# Surrogate-model predictions for materials that may not exist

Compound; Theory; Remark; Schottky barrier to the conduction band [eV]
Hf2Pd/Ga2AsSb(001) interface; ML-r2SCAN with HSE06 band edges; this method failed a lab check; 0.0
VNi3/Si(111) interface, with Be segregation; ML-r2SCAN with HSE06 band edges; this method failed a lab check; 0.6
Y5Si3 on 4H-SiC(0001); ML-r2SCAN with HSE06 band edges; this method failed a lab check; 1.1
Hf3Rh5/Ge(111) interface; ML-r2SCAN with HSE06 band edges; this method failed a lab check; 0.6
V3Pd/AlN(0001) interface; ML-r2SCAN with HSE06 band edges; this method failed a lab check; 2.6
TiRh3/BAs(001) interface; ML-r2SCAN with HSE06 band edges; this method failed a lab check; 1.3
ZrN/Ge(111) interface; ML-r2SCAN with HSE06 band edges; this method failed a lab check; 0.6
VP4/CdSe(000-1) interface; ML-r2SCAN with HSE06 band edges; this method failed a lab check; 0.3
V2AlC on AlN(10-10); ML-r2SCAN with HSE06 band edges; this method failed a lab check; 2.6
Zr2Co/β-Ga2O3(001) interface; ML-r2SCAN with HSE06 band edges; this method failed a lab check; -0.1
NbB2/GaN(0001) interface; ML-r2SCAN with HSE06 band edges; this method failed a lab check; 1.7
RhPb/InAlAs2(001) interface; ML-r2SCAN with HSE06 band edges; this method failed a lab check; 0.6
ZrGe/GaP(001) interface; ML-r2SCAN with HSE06 band edges; this method failed a lab check; 1.0
GdB6/InAs(001) interface; ML-r2SCAN with HSE06 band edges; "this method failed a lab check; 4f levels left out"; -0.6
MgEr/InP(110) interface; ML-r2SCAN with HSE06 band edges; "this method failed a lab check; 4f levels left out"; 0.2
ZrRu2/β-Ga2O3(100) interface; ML-r2SCAN with HSE06 band edges; this method failed a lab check; 0.2
Ni2B on ZnO(0001); ML-r2SCAN with HSE06 band edges; this method failed a lab check; -0.4
Fe5Si3/4H-SiC(000-1) interface; ML-r2SCAN with HSE06 band edges; this method failed a lab check; 1.4
ScRh/3C-SiC(001) interface; ML-r2SCAN with HSE06 band edges; this method failed a lab check; 0.4
Ta2Ni/H-terminated diamond(111) interface; ML-r2SCAN with HSE06 band edges; this method failed a lab check; 4.5
VPt/InAs(001) interface; ML-r2SCAN with HSE06 band edges; this method failed a lab check; -0.3
MgLa/GaAs(110) interface; ML-r2SCAN with HSE06 band edges; this method failed a lab check; 0.6
LaCu2/AlGaN2(0001) interface; ML-r2SCAN with HSE06 band edges; this method failed a lab check; 1.1
Ti2AlN on AlGaN2(10-10); ML-r2SCAN with HSE06 band edges; this method failed a lab check; 1.6